Estimates, from a fitted model

# ML-estimated band gap E_g [eV]; ML-estimated average atomic volume [Å³/atom]; ML-estimated thermal conductivity [W m⁻¹ K⁻¹]; ML-estimated incompressibility [gigapascals]
BeIn$_2$Se$_4$ is 2.1 25.2 2.61 42
MgMoS$_3$ is 1.5 18.25 4.59 72
Zr0.3Hf0.7S2 is 1.7 22.4 5.2 38
MgNaGaS$_3$ is 3.7 22.1 2.05 39
SrRb$_2$SiS$_4$ is 4.0 28.0 0.87 25
Te2W3Se7Br10 is 1.5 29.9 0.74 15
K2ZnGe2O6 (Cc) is 4.5 15.31 2.30 51
La$_{0.01}$Tb$_{0.99}$H$_3$O$_3$ is 5.5 8.83 3.23 74
AgSn2H5 is 2.3 14.84 5.6 23
RbNdSe$_4$ is 1.7 29.6 1.00 35
Mn$_3$IS$_7$ is 1.9 22.3 2.11 33
LaAgHIBr$_4$ is 3.7 29.3 0.437 20
AgAsMgS3 is 2.2 20.9 0.64 41
ZnNi2O3 is 3.5 9.46 8.8 180
Sr$_2$CrO$_5$ is 1.8 15.36 2.21 58
CuSb$_{0.93}$Bi$_{0.07}$S$_2$ is 1.3 20.8 1.18 48